# Neural-network predictions (not simulated directly)

We ran ML-r2SCAN on the interface between Bi3Sr and amorphous HfO2 (remark: a learned potential made the glass) and found that its work per unit area to separate the interface without relaxation is 1.45 J m-2.